* AlSb/In0.5625Al0.4375As0.75Sb0.25 on a (001) InAs substrate: ML-HSE06 + SOC (remark: this method failed a lab check) conduction band discontinuity ΔE_c (positive if higher in In0.5625Al0.4375As0.75Sb0.25) -0.77 eV
* Ga0.0625Al0.9375Sb/Ga0.8125Al0.1875As on a (001) GaSb substrate: ML-HSE06 + SOC (remark: this method failed a lab check) conduction band discontinuity ΔE_c (positive if higher in Al0.1875Ga0.8125As) -1.03 eV
* GaAs/GaP0.5As0.5 on a (110) GaP substrate: ML-HSE06 + SOC (remark: this method failed a lab check) conduction band discontinuity ΔE_c (positive if higher in GaAs0.5P0.5) 0.16 eV
* Ga0.75In0.25P/Ga0.5625Al0.4375As on a (001) In0.25Ga0.75As substrate: ML-HSE06 + SOC (remark: this method failed a lab check) conduction band discontinuity ΔE_c (positive if higher in Al0.4375Ga0.5625As) 0.14 eV
* In0.25Ga0.75As0.875Sb0.125/AlAs0.3125P0.6875 on Al0.125Ga0.875P(001): ML-HSE06 + SOC (remark: this method failed a lab check) conduction band discontinuity ΔE_c (positive if higher in AlAs0.3125P0.6875) -0.15 eV
* In0.5625Ga0.4375As0.5P0.5/InP on a (001) InP substrate: ML-HSE06 + SOC (remark: this method failed a lab check) conduction band discontinuity ΔE_c (positive if higher in InP) 0.09 eV
* Al0.75Ga0.25As0.25Sb0.75/Al0.1875In0.8125As on a (001) Si0.71875Ge0.28125 substrate: ML-HSE06 + SOC (remark: this method failed a lab check) conduction band discontinuity ΔE_c (positive if higher in In0.8125Al0.1875As) -0.30 eV
* Ge0.28125Si0.71875/Ge0.34375Si0.65625 on a (001) Al0.25Ga0.75As substrate: ML-HSE06 + SOC (remark: this method failed a lab check) conduction band discontinuity ΔE_c (positive if higher in Si0.65625Ge0.34375) 0.06 eV
* Al0.0625Ga0.9375As0.5P0.375Sb0.125/GaSb0.5As0.5 on a (001) GaAs substrate: ML-HSE06 + SOC (remark: this method failed a lab check) conduction band discontinuity ΔE_c (positive if higher in GaAs0.5Sb0.5) -0.03 eV
* Ga0.5625Al0.4375As/Al0.1875Ga0.8125As0.75P0.25 on a (001) GaAs substrate: ML-HSE06 + SOC (remark: this method failed a lab check) conduction band discontinuity ΔE_c (positive if higher in Al0.1875Ga0.8125As0.75P0.25) -0.11 eV
* In0.125Al0.4375Ga0.4375P0.875Sb0.125/AlP0.75As0.25 on a (110) Ge substrate: ML-HSE06 + SOC (remark: this method failed a lab check) conduction band discontinuity ΔE_c (positive if higher in AlAs0.25P0.75) -0.29 eV
* Al0.875Ga0.125As0.0625Sb0.9375/In0.125Al0.5Ga0.375As0.25Sb0.75 on a (001) InP substrate: ML-HSE06 + SOC (remark: this method failed a lab check) conduction band discontinuity ΔE_c (positive if higher in In0.125Al0.5Ga0.375As0.25Sb0.75) 0.10 eV